Machine-learning estimates, not calculations

ML-estimated r²SCAN+rVV10 predicts that the NdCd(111)/La4Ti3O12(0001) interface (remark: this method failed a lab check: work of separation) has an interface separation energy of 2 J m⁻².
ML-estimated r²SCAN+rVV10 gives the TiB(001)/CsAu(100) interface (remark: this method failed a lab check: work of separation) an interface separation energy of 1.58 J m⁻².
ML-estimated r²SCAN+rVV10 gives the Nb3Ge(110)/Cr2AlC(10-10) interface an interface separation energy of 3.67 J m⁻².
ML-estimated r²SCAN+rVV10 predicts that the interface between Y(0001) and InTaO4(010) (remark: this method failed a lab check: a work of adhesion's change between two substrates) has a work of interfacial separation per unit area of 3.29 J m⁻².
ML-estimated r²SCAN+rVV10 gives the TiSi(210)/rhombohedral Al2O3(01-12) interface (remark: this method failed a lab check: work of separation) an interface separation energy of 1.45 J m⁻².
ML-estimated r²SCAN+rVV10 gives the hexagonal NbN(10-10)/Ta5B6(111) interface an interface separation energy of 2.69 J m⁻².
ML-estimated r²SCAN+rVV10 gives P21/c Ag2SiS3(10-1) on Pbam Ca2SnO4(010) an interface separation energy of 0.85 J m⁻².
ML-estimated r²SCAN+rVV10 gives the interface between Li(110) and Mg-terminated MgB2(0001) (remark: this method has passed no lab check, and failed one on pairs that react) a work of interfacial separation per unit area of 1.37 J m⁻².
ML-estimated r²SCAN+rVV10 gives the HoTl(110)/Cu(100) interface an interface separation energy of 2.66 J m⁻².
ML-estimated r²SCAN+rVV10 gives the Pt2Si(100)/ThP(100) interface an interface separation energy of 2.19 J m⁻².
ML-estimated r²SCAN+rVV10 predicts that P-6m2 MoP(10-10) on P63/mmc CuScO2(10-10) (remark: this method failed a lab check: work of separation) has an interface separation energy of 0.75 J m⁻².
ML-estimated r²SCAN+rVV10 predicts that the Pd13Te3(100)/YPd3(100) interface has an interface separation energy of 3.26 J m⁻².
ML-estimated r²SCAN+rVV10 gives the Mg(10-10)/NiB(010) interface an interface separation energy of 2.26 J m⁻².
ML-estimated r²SCAN+rVV10 gives the Na(100)/SrO(100) interface (remark: this method failed a lab check: work of separation) an interface separation energy of 0.37 J m⁻².
ML-estimated r²SCAN+rVV10 predicts that the Ru(0001)/Ca3BiN(100) interface (remark: this method failed a lab check: work of separation) has an interface separation energy of 1.87 J m⁻².
ML-estimated r²SCAN+rVV10 gives the interface between V(110) and α-silicon nitride-type Si3N4(10−10) (remark: this method failed its lab check) a work of interfacial separation per unit area of 3.52 J m⁻².